magnesium silicon phosphide in No. 122, Pᵢ defect
functional: ML-r2SCAN with HSE06 band edges
remark: further charges may be stable
transition level above valence band (+1/0): 1.0 eV

Al₃₂BiAs₃₁ in No. 215, Be_Al defect
functional: ML-HSE06 hybrid DFT
remark: further charges may be stable
transition level above valence band (+1/0): 0.0 eV

BaPdS₂ in No. 63, N_S defect
functional: ML-HSE06 hybrid DFT
remark: further charges may be stable
transition level above valence band (+1/0): 0.5 eV

ZrB₂S₂O₁₀ in No. 194, Re_Zr defect
functional: ML-HSE06 hybrid DFT
remark: further charges may be stable
transition level above valence band (+1/0): 1.5 eV

Ge(TeO₃)₂ in No. 14, Hᵢ defect
functional: ML-DD-RSH-CAM
remark: further charges may be stable
transition level above valence band (+1/0): 4.7 eV

sodium tantalate in No. 127, Al_Ta defect
functional: ML-HSE06 hybrid DFT
remark: further charges may be stable
transition level above valence band (+1/0): 0.8 eV

Ca2ZrTiSi2O10 in P-1, La on Ca's site
functional: ML-HSE06 hybrid DFT
remark: further charges may be stable
transition level above valence band (+1/0): 4.0 eV

Ag₃AuSeS in No. 199, Hᵢ defect
functional: ML-r2SCAN with HSE06 band edges
remark: further charges may be stable
transition level above valence band (+1/0): 1.0 eV

SrAl2O4 in P21, Si on Al's site
functional: ML-r2SCAN with HSE06 band edges
remark: further charges may be stable
transition level above valence band (+1/0): 5.8 eV

ordered TlBr₀.₈Cl₀.₂ in No. 71, Va_Cl defect
functional: ML-r2SCAN+rVV10 with HSE06 band edges
remark: further charges may be stable
transition level above valence band (+1/0): 2.1 eV

Rb3YAc2Te6 in C2/m, interstitial Te
functional: ML-r2SCAN with HSE06 band edges
remark: further charges may be stable
transition level above valence band (+1/0): 0.4 eV

Nd3BeGaS7 in P63, Nd on Be's site
functional: ML-r2SCAN with HSE06 band edges
remark: further charges may be stable; 4f levels left out
transition level above valence band (+1/0): 2.8 eV

Mg₉InGa₂₀As₂₇ in No. 9, Va_In defect
functional: ML-HSE06 hybrid DFT
remark: further charges may be stable
transition level above valence band (+1/0): 0.5 eV

InP₂O₂N₃ in No. 14, In_P defect
functional: ML-DD-RSH-CAM
remark: further charges may be stable
transition level above valence band (+1/0): 1.4 eV

Mg₃NbO₅ in No. 107, Va_O defect
functional: ML-HSE06 hybrid DFT
remark: further charges may be stable
transition level above valence band (+1/0): 1.1 eV

AgScO₂ in No. 166, Va_O defect
functional: ML-DD-RSH-CAM
remark: further charges may be stable
transition level above valence band (+1/0): 2.3 eV

SrAs₂ in No. 98, Hᵢ defect
functional: ML-r2SCAN+rVV10 with HSE06 band edges
remark: further charges may be stable
transition level above valence band (+1/0): 1.0 eV

zinc thiogallate in No. 82, S_Ga defect
functional: ML-HSE06 hybrid DFT
remark: further charges may be stable
transition level above valence band (+1/0): 1.1 eV

PdAu₂F₈ in No. 12, Va_F defect
functional: ML-r2SCAN with HSE06 band edges
remark: further charges may be stable
transition level above valence band (+1/0): 0.7 eV

ordered Hf₀.₇₅Ti₀.₂₅Se₂ in No. 2, Va_Se defect
functional: ML-HSE06 hybrid DFT
remark: further charges may be stable
transition level above valence band (+1/0): 0.9 eV

Sr₃SnO in No. 221, Va_Sn defect
functional: ML-HSE06 hybrid DFT
remark: further charges may be stable
transition level above valence band (+1/0): 0.2 eV

Ba₂ZrTiO₆ in No. 225, Hᵢ defect
functional: ML-HSE06 hybrid DFT
remark: further charges may be stable
transition level above valence band (+1/0): 3.7 eV

Zn₂SnGeAs₄ in No. 82, O_As defect
functional: ML-HSE06 hybrid DFT
remark: further charges may be stable
transition level above valence band (+1/0): 0.4 eV

HgZn4Te4Se in Imm2, Al on Zn's site
functional: ML-HSE06 hybrid DFT
remark: further charges may be stable
transition level above valence band (+1/0): 1.6 eV

lithium hexafluoroantimonate in No. 148, Ge_Sb defect
functional: ML-HSE06 hybrid DFT
remark: further charges may be stable
transition level above valence band (+1/0): 1.4 eV

MgTeS₄ in No. 62, Va_S defect
functional: ML-r2SCAN with HSE06 band edges
remark: further charges may be stable
transition level above valence band (+1/0): 0.5 eV

Ga₂SiSe in No. 122, Va_Si defect
functional: ML-r2SCAN with HSE06 band edges
remark: further charges may be stable
transition level above valence band (+1/0): 0.4 eV

ordered GaAs₀.₇₅P₀.₂₅ in No. 215, Va_P defect
functional: ML-DD-RSH-CAM
remark: further charges may be stable
transition level above valence band (+1/0): 0.9 eV

sodium phosphide in No. 198, Naᵢ defect
functional: ML-HSE06 hybrid DFT
remark: further charges may be stable
transition level above valence band (+1/0): 1.3 eV

BaPd₂S₄ in No. 11, F_S defect
functional: ML-HSE06 hybrid DFT
remark: further charges may be stable
transition level above valence band (+1/0): 0.3 eV

Ga2S3 in Cc, interstitial S
functional: ML-r2SCAN with HSE06 band edges
remark: further charges may be stable
transition level above valence band (+1/0): 0.6 eV

Pb2ZrTiO6 in P4mm, Nb on Zr's site
functional: ML-r2SCAN with HSE06 band edges
remark: further charges may be stable
transition level above valence band (+1/0): 3.0 eV